Q: What does ML-r2SCAN give for MnAuTiNbO$_{6}$ (R3, rhombohedral)?
A: The shear elastic modulus is 45 GPa.

Task: estimate the ML-r2SCAN+rVV10 result for Sc$_{2}$MoO$_{6}$ (P2$_{1}$/c, monoclinic).
Answer: shear elastic modulus 68 GPa

Task: estimate the ML-r2SCAN result for Ge$_{5}$Cu (P4/mmm, tetragonal).
Answer: shear elastic modulus 40 GPa

Q: What does ML-r2SCAN give for Mn$_{8}$In$_{2}$GeRh$_{2}$ (Fmm2, orthorhombic)?
A: The shear elastic modulus is 48 GPa.